crystal, symmetry, functional, result
SrAmSi, P4/nmm, ML-r²SCAN+rVV10, volume per atom 30.5 Å3/atom
GaMo3Se3, P-3, ML-r²SCAN+rVV10, energy of the lowest non-ferromagnetic order relative to the ferromagnetic state -9 meV per magnetic atom
ZrRhTl, Imm2, ML-DFT-r2SCAN, minimum reflectance of the dip 48.0 %
Ca2BeAg3Sb4, P-4m2, ML-r²SCAN+rVV10, reflectance at 633 nm 40.9 %